Surrogate-model predictions

crystal, space group, system, theory, result
GaP, -, complex of I on the P site and Zr on the Ga site, ML-estimated HSE06, "E_bind (I_P•• + Zr_Ga• ⇌ (I_P-Zr_Ga)•••, positive = bound) -0.6 eV"
alpha-Al2O3, R-3c, Hf on Al's site next to Sr on Al's site, ML-HSE06, "E_bind (neutral pair from neutral constituents, positive = bound) 6.43 eV"
o-HfO₂, "Pca2₁, #29", complex of Ca on the Hf site and Mg on the Hf site, estimated HSE06, "E_bind (Ca_Hf′′ + Mg_Hf′′ ⇌ (Ca_Hf-Mg_Hf)′′′′, positive = bound) -0.57 eV"
AlN, -, complex of S on the N site and Sn on the Al site, ML-predicted HSE06, "E_bind (S_N• + Sn_Al′ ⇌ (S_N-Sn_Al)×, positive = bound) 1.12 eV"
3C-SiC, -, complex of Cl on the C site and Te on the Si site, ML-estimated HSE06, "E_bind (Cl_C••• + Te_Si•• ⇌ (Cl_C-Te_Si)•••••, positive = bound) -3.1 eV"
monoclinic ZrO₂, "P2₁/c, #14", complex of C on the O site and Mn at an interstitial site, ML-HSE06, "E_bind (C_O′′ + Mnᵢ× ⇌ (C_O-Mnᵢ)′′, positive = bound) 0.53 eV"
GaAs, -, complex of Zn on the Ga site and C at an interstitial site, estimated HSE06, "E_bind (neutral pair from neutral constituents, positive = bound) 0.92 eV"
HfSiO₄, "I4₁/amd, #141", complex of Ga on the Si site and Ta on the Si site, ML-predicted HSE06, "E_bind (Ga_Si′ + Ta_Si′′′ ⇌ (Ga_Si-Ta_Si)′′′′, positive = bound) -0.71 eV"
CdTe, -, complex of F at an interstitial site and the Te self-interstitial, ML-predicted HSE06, "E_bind (Fermi energy at the conduction band edge, positive = bound) 0.27 eV"
Ge, -, complex of a S substitutional and a Te substitutional, ML-HSE06, "E_bind (S_Ge× + Te_Ge•• + 2 e⁻ ⇌ (S_Ge-Te_Ge)×, positive = bound) 1.67 eV"
alpha-SnO, -, complex of C on the O site and Cr at an interstitial site, ML-HSE06, "E_bind (C_O× + Crᵢ• ⇌ (C_O-Crᵢ)•, positive = bound) 0.82 eV"
InGaZnO₄, "P2/m, #10", "complex of Nb on the In site and Si on the Zn site, long-range-ordered alloy", ML-predicted HSE06, "E_bind (neutral pair from neutral constituents, positive = bound) -0.93 eV"
GaSb, -, complex of La on the Ga site and H at an interstitial site, ML-estimated HSE06, "E_bind (Fermi energy at the conduction band edge, positive = bound) 0.27 eV"
bixbyite In₂O₃, -, complex of Be on the In site and Ga on the In site, ML-estimated HSE06, "E_bind (Be_In′ + Ga_In× ⇌ (Be_In-Ga_In)′, positive = bound) -0.01 eV"
2H-WSe₂, -, complex of Ag on the W site and Si on the W site, ML-predicted HSE06, "E_bind (neutral pair from neutral constituents, positive = bound) 0.6 eV"
BN, F-43m, Ge on B's site next to In on B's site, ML-HSE06, "E_bind (Ge_B′ + In_B× ⇌ (Ge_B-In_B)′, positive = bound) 0.4 eV"
β-Ga₂O₃, "C2/m, #12", complex of C on the O site and W on the Ga site, ML-estimated HSE06, "E_bind (C_O× + W_Ga× ⇌ (C_O-W_Ga)×, positive = bound) 1.54 eV"
cubic Y2O3, Ia-3, Ca on Y's site next to La on Y's site, surrogate HSE06, "E_bind (neutral pair from neutral constituents, positive = bound) 0.19 eV"
GaN, -, complex of Te on the N site and Ni at an interstitial site, ML-estimated HSE06, "E_bind (Te_N• + Niᵢ•• ⇌ (Te_N-Niᵢ)•••, positive = bound) -0.85 eV"
Si, -, complex of a P substitutional and Li at an interstitial site, surrogate HSE06, "E_bind (P_Si• + Liᵢ• + 2 e⁻ ⇌ (P_Si-Liᵢ)×, positive = bound) -0.01 eV"
MgO, -, complex of Re on the Mg site and Li at an interstitial site, ML-estimated HSE06, "E_bind (Re_Mg× + Liᵢ• ⇌ (Re_Mg-Liᵢ)•, positive = bound) 0.18 eV"
ZrSiO4, I41/amd, Ba on Si's site next to P on Zr's site, ML-estimated HSE06, "E_bind (Ba_Si′′ + P_Zr• ⇌ (Ba_Si-P_Zr)′, positive = bound) 2.09 eV"
zinc-blende SiGe, "F4̄3m, #216", "complex of Cu at an interstitial site and Fe at an interstitial site, long-range-ordered alloy", ML-predicted HSE06, "E_bind (Cuᵢ• + Feᵢ× ⇌ (Cuᵢ-Feᵢ)•, positive = bound) 0.32 eV"
InP, -, complex of As on the In site and Sn on the In site, ML-HSE06, "E_bind (As_In•• + Sn_In• ⇌ (As_In-Sn_In)•••, positive = bound) -0.55 eV"